Formula & Symmetry & Functional & Mean electron mass [electron masses] \\
\hline
Li$_{5}$CrBr$_{4}$Cl$_{4}$ & P2/c & ML-r2SCAN+U+rVV10 & 9.7 \\
CaAg$_{2}$TiF$_{8}$ & P2$_{1}$/m & ML-DFT-r2SCAN & 11.4 \\